- Nb<sub>4</sub>AsTe<sub>5</sub> [C2/m, #12]: ML-r2SCAN K 58 GPa
- Cu<sub>4</sub>PdGe<sub>2</sub>S<sub>7</sub> [C2, #5]: ML-r2SCAN K 81 GPa
- NiAgPt<sub>6</sub> [C2/m, #12]: ML-r2SCAN K 228 GPa
- Hg<sub>9</sub>Mo<sub>4</sub>PdRh<sub>9</sub>Au [P1, #1]: ML-r2SCAN K 128 GPa
- Zr<sub>4</sub>AuGa<sub>3</sub> [Pmm2, #25]: ML-r2SCAN K 126 GPa
- CaZrV<sub>2</sub>O<sub>8</sub> [I-4, #82]: ML-r2SCAN K 148 GPa
- AcLa<sub>2</sub>ZnSn<sub>3</sub> [P6<sub>3</sub>/mmc, #194]: ML-r2SCAN K 54 GPa
- AlSiAsS [P-1, #2]: ML-r2SCAN+rVV10 K 21 GPa
- YSc2Sb3 [P-3m1]: ML-r2SCAN K 69 GPa
- Mg<sub>5</sub>Ti<sub>2</sub>N<sub>6</sub> [P-1, #2]: ML-r2SCAN K 121 GPa
- CaNiGe<sub>2</sub> [Cmcm, #63]: ML-r2SCAN K 83 GPa
- Li<sub>13</sub>TiIn<sub>5</sub>FeRh<sub>4</sub> [P4/mmm, #123]: ML-r2SCAN K 59 GPa
- Ni3Ir2PdZnIn2 [Amm2]: ML-r2SCAN K 186 GPa
- Ti<sub>16</sub>Cu<sub>3</sub>Ge<sub>4</sub>Ru [P1, #1]: ML-r2SCAN K 136 GPa
- C<sub>12</sub>F<sub>8</sub>MnRu<sub>2</sub>O<sub>4</sub> [C2/c, #15]: ML-r2SCAN+rVV10 K 15 GPa
- Y10Hf5Zr2Au12 [P4/mmm]: ML-r2SCAN K 101 GPa